## Sc2Si2O7 (space group Fd-3m), interstitial N
an ML model of the study of a defect (r2SCAN, against HSE06's band edges) results
remark: further charges may be stable
defect's formation energy in mid-gap, under the growth that favours it: 6.7 eV